Estimates, from a fitted model

# ML-estimated Youngs modulus [GPa]
YF2 = 100
Zr4TiSN4 = 310
ScZnCrO4 = 210
Ti0.3V0.7C (Fm-3m, No. 225) = 480
LuH (Cmcm, No. 63) = 110
Er2Zr2O7 = 230
Ga0.7Al0.3 = 80
Nd2Zr2Ge2O11 = 170
Li6Pt16Sn7 = 110
Tb0.95La0.05O0.96 = 200
Cu2W (Fd-3m, No. 227) = 240
Co0.6V0.4N = 220
Ta0.01V0.99C = 460
Ti0.65Zr0.1067Ta0.0033V0.24Si = 270
Ti4HfNb4N = 180
GaCu3 = 120